La4Pd5Au4 (I4/m) by ML-DFT (r2SCAN) -> D(E_F) 0.376 per eV per atom
IrAuZn2 (Cmmm, no. 65) by ML-DFT (r2SCAN) -> D(E_F) 0.219 per eV per atom
Ba2ZnGa4Au3 (P-4m2) by ML-DFT (r2SCAN) -> D(E_F) 0.534 per eV per atom
Sc5Ho (Cm, no. 8) by ML-DFT (r2SCAN) -> D(E_F) 0.86 per eV per atom
Cu7ZnAl4 (P-1) by ML-DFT (r2SCAN) -> D(E_F) 0.193 per eV per atom
Cr2MnIrGe (Pmm2, no. 25) by ML-DFT (r2SCAN) -> D(E_F) 0.499 per eV per atom
Mg6IrNi (C2/m, no. 12) by ML-r²SCAN+rVV10 -> D(E_F) 0.400 per eV per atom
Cr2Pd9Pt (P-1, no. 2) by ML-DFT (r2SCAN) -> D(E_F) 1.38 per eV per atom